Compound  Symmetry  Case  Functional  Remark  Result
Cr1 Hf2 Mn1 Se4  P2/m  -  ML-r2SCAN+rVV10  -  volume-specific absorption cross-section σ_abs/V of a small sphere in H₂O (700–1350 nm) 9.1 μm²/μm³
Ni2Pd11MgAs4  P4/mmm  -  ML-GGA-PBEsol  -  absolute DOS spin polarization at EF 2.5 %
amorphous Ge25Te6Se69  -  -  ML-r2SCAN+rVV10  a learned potential made the glass  mean number of nearest neighbours 2.5
As2 Nb6 Ni1  P-62m  -  ML-r²SCAN  -  ρλ along the worst axis 21.7 ×10⁻¹⁶ Ω m²
C13H10O4S2  P2_1/m  -  ML-r2SCAN+rVV10 shifted to the HSE06 gap  -  Abbe's number 12.3
ZnGaAgBiF9  P-31c  -  ML-r²SCAN  -  electron m* (∥ c) 1.08 m_e
Cl6 Fr1 K1 Po1  P312  -  ML-r2SCAN shifted to the HSE06 gap + SOC  -  n(E ⊥ c) at 589 nm 1.89
Ag3 Au3 Cu4 Ga1 Zn4  R3m  -  ML-r²SCAN  -  longitudinal sound velocity 3.80 km s⁻¹
Cs2GaPtH6  I4/mmm  -  ML-r²SCAN  -  E(VB) − E(VB−1) 0.859 eV
Bi2 Mg1 O4(310) surface  Fd-3m  from the bulk band edges  ML-r2SCAN+U  -  electron affinity (EA) 2.60 eV
Al4 Cu1 Zn5  P4/mmm  -  ML-r²SCAN  -  C11 117 GPa
Y3Ta5In4C4  P-3m1  -  ML-r²SCAN  -  density of states at the Fermi energy 0.367 per eV per atom
Ca1 La1 Pt1 Sr2  P4/mmm  -  ML-r²SCAN  -  interband imaginary permittivity ε″ at 0.75 eV 36.1
Li1 Na2 Se6 Ti1 Zr2  P-1  -  ML-r²SCAN  -  E_coh 4.40 eV/atom
Bi1 S2 Y1  Pmm2  -  ML-r2SCAN+rVV10  -  intensity reflection coefficient at 633 nm 30.7 %
Mg2Sn2As3P  C2  -  ML-r²SCAN  -  mean LO phonon frequency ωLO 35.7 meV